Approximate values from a learned model for known or invented materials.

amorphous Si51Mg44Ti5 oxide / ML-DFT-r2SCAN (remark: a learned potential made the glass) / energy of formation per atom -2.93 eV/atom
Ba2SrCaHo2Te7 [Pnma, No. 62], Te_{i} defect, Δμ at the growth limit of lowest defect ΔHf / ML-r²SCAN with HSE06 band edges (remark: further charges may be stable) / defect formation energy with EF halfway between the VBM and CBM 1.48 eV
HgAl4As4Se [R3m, No. 160], Al–Hg antisite pair, charge: 0 / ML-r²SCAN+rVV10 / E_f (close antisite pair) 0.21 eV
AuIn2(111) contact to ML PdS2 / ML-r²SCAN+rVV10 / work of separation without relaxation 0.52 J m-2